CeMgCl$_6$ (C2/m) by ML-r2SCAN+rVV10 → effective mass (holes) 2.73 m0
Li4BiNiO6 (C2) by ML-r2SCAN+U → effective mass (holes) 3.7 m0
CaY2Te2Se2 (P2/m) by ML-r2SCAN+rVV10 → effective mass (holes) 0.55 m0
BaLuIO$_6$ (P312) by ML-r²SCAN → effective mass (holes) 5.8 m0
CuTaO3F (P21/m) by ML-r2SCAN+U → effective mass (holes) 12.4 m0
MgMo$_3$S$_4$ (P-1) by ML-r²SCAN → effective mass (holes) 2.03 m0
KRbBa$_2$Sr$_2$Fe$_2$F$_{16}$ (P-1) by ML-r2SCAN+U → effective mass (holes) 38 m0
Ca(ClO$_4$)$_2$ (calcium perchlorate) (Fddd) by ML-r²SCAN → effective mass (holes) 6.3 m0